Estimates, from a fitted model

For each compound: ML-estimated band-gap energy [electron volts]; ML-estimated shear modulus [GPa]
Bi1.12Sb0.88Te1.8Se1.2: 0.22, 19.8
Y4Ge0.08Si0.92Te4: 0.47, 29.3
VBiSe4: 0.45, 15.3
P2_1/c Fe2Cu(SO3)4: 2.64, 22.6
Sr3Bi0.9964Ga0.0636N0.97O0.05: 0.86, 36.6
BaLi2TiSe4: 1.94, 16.1
AuInS1.17Se0.83: 1.74, 13.2
InP0.8Sb0.2: 0.91, 30.4
Fe0.2TeCo1.8O6: 1.91, 86
P4/nmm NdSbTe2O: 0.59, 23.5
CsPO6: 5.46, 8.0
Zn2NCl0.57H0.43: 2.99, 28.8
P-31c BaAgScF6: 5.39, 21.0
Cd3NaPS6: 2.94, 16.8
EuS2: 1.57, 33.1
RuSb2O6: 1.02, 86